Neural-network predictions (not calculations).

ML-r²SCAN with HSE06's shift run on non-crystalline Ni0.82Sn0.12As0.06 (remark: a learned potential made the glass; this method failed a lab check) finished: estimated Tauc gap = 2.9 eV
ML-r²SCAN with HSE06's shift run on amorphous Ca38Si36Al26 oxide (remark: a learned potential made the glass; this method failed a lab check) finished: estimated Tauc gap = 6.2 eV
ML-r²SCAN with HSE06's shift run on glassy La0.42Si0.32Hf0.26Ox (remark: a learned potential made the glass; this method failed a lab check) finished: estimated Tauc gap = 5.9 eV
ML-r²SCAN with HSE06's shift run on glassy S0.61Te0.33As0.04Se0.02 (remark: a learned potential made the glass; this method failed a lab check) finished: estimated Tauc gap = 1.0 eV
ML-r²SCAN with HSE06's shift run on glassy Se0.71Ba0.18Ge0.11 (remark: a learned potential made the glass; this method failed a lab check) finished: estimated Tauc gap = 1.8 eV
ML-r²SCAN with HSE06's shift run on glassy Ca0.55Bi0.32Te0.13Ox (remark: a learned potential made the glass; this method failed a lab check) finished: estimated Tauc gap = 3.4 eV
ML-r²SCAN with HSE06's shift run on amorphous Sr62Ca21B17 oxide (remark: a learned potential made the glass; this method failed a lab check) finished: estimated Tauc gap = 4.3 eV
ML-r²SCAN with HSE06's shift run on glassy Hf0.76Na0.12B0.07Ba0.05Ox (remark: a learned potential made the glass; this method failed a lab check) finished: estimated Tauc gap = 5.6 eV
ML-r²SCAN with HSE06's shift run on amorphous Te63Bi25Ta12 oxide (remark: a learned potential made the glass; this method failed a lab check) finished: estimated Tauc gap = 3.6 eV
ML-r²SCAN with HSE06's shift run on amorphous Zr73Se27 oxide (remark: a learned potential made the glass; this method failed a lab check) finished: estimated Tauc gap = 4.6 eV
ML-r²SCAN with HSE06's shift run on glassy Se0.68Si0.15As0.09Ge0.08 (remark: a learned potential made the glass; this method failed a lab check) finished: estimated Tauc gap = 1.9 eV
ML-r²SCAN with HSE06's shift run on glassy Ti0.47Nb0.34P0.15Sc0.04Ox (remark: a learned potential made the glass; this method failed a lab check) finished: estimated Tauc gap = 4.2 eV